## NbCrN on GaSb(001)
ML-r2SCAN results
interfacial energy σ: 0.51 J/m^2

## TiNi2Ga on Si(001), with segregated Se
ML-r2SCAN results
interfacial energy σ: 0.45 J/m^2

## La4Rh3 on BeTe(110)
ML-r2SCAN results
interfacial energy σ: -1.12 J/m^2

## Hf5Ga3 on top of c-BN(001)
ML-r2SCAN results
interfacial energy σ: 3.00 J/m^2

## Ti3Rh5 on top of InP(001)
ML-r2SCAN results
interfacial energy σ: 0.41 J/m^2

## Pt3Ga on AlN(10-10)
ML-r2SCAN results
interfacial energy σ: 1.75 J/m^2

## CuSe2 on top of Ga2AsSb(110)
ML-r2SCAN results
interfacial energy σ: 0.03 J/m^2

## Nb3Ir on top of InAlP2(001)
ML-r2SCAN results
interfacial energy σ: 0.45 J/m^2

## Hf3Si2 on top of ZnO(10-10)
ML-r2SCAN results
interfacial energy σ: -2.00 J/m^2

## PdSn3 on top of GaP(110)
ML-r2SCAN results
interfacial energy σ: 0.75 J/m^2

## MoPt2Si3 on top of Si(111), with interfacial As
ML-r2SCAN results
interfacial energy σ: 0.61 J/m^2

## ZrRh3 on top of GaAs(001)
ML-r2SCAN results
interfacial energy σ: 0.24 J/m^2

## HfW2 on top of AlP(001)
ML-r2SCAN results
interfacial energy σ: 0.74 J/m^2

## LaIr5 on top of InAlP2(001)
ML-r2SCAN results
interfacial energy σ: -0.83 J/m^2

## Zr2Pd on top of GaP(001)
ML-r2SCAN results
interfacial energy σ: -0.69 J/m^2

## ScP on top of InP(001)
ML-r2SCAN results
interfacial energy σ: 0.69 J/m^2

## Mo3Si on top of InAlAs2(001)
ML-r2SCAN results
interfacial energy σ: 1.49 J/m^2

## Hf2Ga3 on top of GaAs(110)
ML-r2SCAN results
interfacial energy σ: 0.87 J/m^2

## VPd3 on top of 3C-SiC(001)
ML-r2SCAN results
interfacial energy σ: 1.05 J/m^2

## Sc3Si5 on top of AlN(0001)
ML-r2SCAN results
interfacial energy σ: 1.38 J/m^2

## ScNi2Ga on top of InAlP2(110)
ML-r2SCAN results
interfacial energy σ: -0.12 J/m^2

## MoNi4 on O-terminated diamond(001)
ML-r2SCAN results
interfacial energy σ: -0.83 J/m^2

## TiSi2 on top of GaN(10-10)
ML-r2SCAN results
interfacial energy σ: 1.19 J/m^2

## TiZn3 on Si(111)
ML-r2SCAN results
interfacial energy σ: 0.55 J/m^2

## AuCu3 on top of GaAs(001)
ML-r2SCAN results
interfacial energy σ: 0.96 J/m^2

## LaPt5 on BAs(001)
ML-r2SCAN results
interfacial energy σ: 0.44 J/m^2

## ZrGa2 on top of InGaAs2(110)
ML-r2SCAN results
interfacial energy σ: 0.78 J/m^2

## TiRu on top of Ga2AsSb(001)
ML-r2SCAN results
interfacial energy σ: 1.02 J/m^2

## PtSn2 on top of Ge(111)
ML-r2SCAN results
interfacial energy σ: 0.61 J/m^2

## Au on top of InAs(110)
ML-r2SCAN results
interfacial energy σ: 0.51 J/m^2

## CaSi on top of CdS(000-1)
ML-r2SCAN results
interfacial energy σ: -1.95 J/m^2

## Zr3Ga2 on InAlAs2(001)
ML-r2SCAN results
interfacial energy σ: -0.28 J/m^2